These calculated values have been blurred a little, so none is exact.

The approximate HSE06 value of the binding energy ($\mathrm{O_{i}}^{0}$ + $\mathrm{O_{i}}^{0}$ → ($\mathrm{O_{i}}$–$\mathrm{O_{i}}$)$^{0}$, positive if bound) for a complex of an interstitial O atom and an interstitial O atom in zincblende SiGe (atomically ordered alloy) is 0.12 eV.
Checked the approximate r²SCAN+rVV10 with HSE06 band edges CBO (CaGe$_{2}$O$_{5}$ − BiOBr) for CaGe$_{2}$O$_{5}$(010) (P$\bar{1}$)/bismuth oxybromide (001) (P4/nmm) and got 0.41 eV.
In this work, the interfacial segregation energy relative to bulk Si$_{0.5}$Ge$_{0.5}$ for Bi in place of Ge or Si at the interface of Si0.5Ge0.5 on Ge(001) (1.55×10¹⁴ per cm²) (remark: the alloy is an ordered stand-in) at the approximate HSE06 level is about 0.06 eV.
Within approximate r²SCAN, the lowest energy found at a separation of 4.48 Å relative to the nearest-neighbor pair (charge state +3) for a complex of a F atom occupying an O lattice site and an O monovacancy in cubic scandium(III) oxide (Ia$\bar{3}$, No. 206) comes to about -0.1 eV.
As for Si-site As at the junction of amorphous Ti$_{0.33}$(Si,Ge)0.67 with Si$_{0.5}$Ge$_{0.5}$ (sample no. 2, layer 1, site no. 1, local environment: 2 Ge, 2 Si), the segregation energy ΔE$_{seg}$ vs. bulk with approximate r²SCAN (VASP, unrelaxed) comes out at -0.94 eV.
Note on substitutional Al on Ge or Si sites at the Si$_{0.5}$Ge$_{0.5}$/Ge(001) interface (1.55×10¹⁴/cm²) (remark: the alloy is an ordered stand-in): partition energy in Si$_{0.5}$Ge$_{0.5}$ relative to Ge with approximate HSE06 is 0.30 eV.
Estimated segregation energy from bulk Ge for Zn substituting for Ge at the interface between GaAs and the Ge(001) substrate (1.55×10¹⁴/cm²) (approximate r²SCAN): about -0.6 eV.
